Estimates for ideal, clean interfaces

I-42m V3S(101) on P63/mmc Na3Sb(10-10)
functional: estimated r2SCAN+rVV10
remark: this method failed a lab check: work of separation
interfacial work of separation: 1.13 J/m²

Fm-3m ScSb(100)/P6/mmm TiB2(0001)
functional: estimated r2SCAN+rVV10
interfacial work of separation: 3.11 J/m²